{"formula": "SrCaSiO4", "sg": "P21/m, No. 11", "xc": "ML-r2SCAN", "longitudinal acoustic velocity [km/s]": 5.6}
{"formula": "InWO3", "sg": "Pnma", "xc": "ML-r2SCAN", "zero-point energy [meV per atom]": 57}
{"formula": "Ca3C3Cl2", "sg": "Cmcm, No. 63", "xc": "ML-HSE06", "predicted E_g (direct) [eV]": 2.0}
{"formula": "Na3PtIn3O8", "sg": "R-3m, No. 166", "xc": "ML-r2SCAN", "single-crystal elastic constant C12 [GPa]": 78}
{"formula": "CaLa2CuO5", "sg": "I4/mcm, No. 140", "xc": "ML-r2SCAN shifted to the HSE06 gap", "Abbe's number": 19}
{"formula": "TlAgCd2S4", "sg": "Pmn21", "xc": "ML-r2SCAN", "r2SCAN gap without SOC [eV]": 0.7}
{"formula": "CaTi5O11", "sg": "Pnma, No. 62", "xc": "ML-r2SCAN", "linear birefringence": 0.10}
{"formula": "SrIn4Mg2", "sg": "Cmmm, No. 65", "xc": "ML-r2SCAN", "single-crystal elastic constant C12 [GPa]": 29}